Estimated by a model fitted to DFT

surrogate r2SCAN+rVV10 predicts that Im-3m Nb(110) on Pnma Sb2Se3(100) (remark: this method failed a lab check: work of separation) has a work of separation (WoS) of 2.73 J m-2.

surrogate r2SCAN+rVV10 gives the Pd4S(110) (P-42_1c)/FeNi(001) (P4/mmm) interface a work of separation (WoS) of 3.76 J m-2.

surrogate r2SCAN+rVV10 predicts that the Ag(100) (Fm-3m)/MoSi2(101) (I4/mmm) interface has a work of separation (WoS) of 2.38 J m-2.

surrogate r2SCAN+rVV10 gives the FeSi(110) (P2_13)/Mg3NF3(100) (Pm-3m) interface a work of separation (WoS) of 1.31 J m-2.

surrogate r2SCAN+rVV10 predicts that the YAg(110) (Pm-3m)/CuTe(001) (Pmmn) interface has a work of separation (WoS) of 1.47 J m-2.

surrogate r2SCAN+rVV10 gives the Zr3Al3C5(0001) (P6_3/mmc)/AgCoO2(0001) (P6_3/mmc) interface (remark: this method failed a lab check: work of separation) a work of separation (WoS) of 2.41 J m-2.

surrogate r2SCAN+rVV10 gives the TiSi2(001) (Cmcm)/Nd2O2Se(0001) (P-3m1) interface (remark: this method failed a lab check: work of separation) a work of separation (WoS) of 1.24 J m-2.

surrogate r2SCAN+rVV10 gives the tetragonal zirconia-structured ZrO2(001)–CuZn(110) interface (remark: this method failed a lab check: a work of adhesion's change between two substrates) an interfacial cleavage energy of 0.67 J m-2.